# Neural-network predictions for materials that may not exist (not calculations)

SrMnSeO6 in P312
functional: ML-r2SCAN+U
Debye temp. (from avg. phonon frequency): 791 K